formula	symmetry	method	result
Hg$_{2}$ZnS$_{3}$	Imm2	ML-r2SCAN	predicted direct band gap deformation potential ∂E$_{g}$,dir/∂ln V -1.96 eV
Ga$_{2}$Ag$_{3}$Te$_{12}$Rh$_{5}$	P6/mmm	ML-r2SCAN+rVV10	T$_{vis}$ of a 10 nm film 26.9 %
ScTl$_{3}$Si$_{2}$O$_{10}$	P3m1	ML-r2SCAN	phonon contribution to the Helmholtz free energy (T = 1000 K) -226 meV per atom
PuSc$_{5}$Si$_{4}$	P4/mmm	ML-r2SCAN	DOS at the Fermi level 0.568 per eV per atom